## melt-quenched amorphous (Al2O3)0.36(CaO)0.309(P2O5)0.11(SiO2)0.221
ML-r²SCAN with HSE06's shift results
remark: a learned potential made the glass; this method failed a lab check
predicted E_Tauc: 6.39 eV

## Nb, sulfur dissolved at low concentration
ML-r²SCAN results
E_sol relative to the pure solute element: -0.95 eV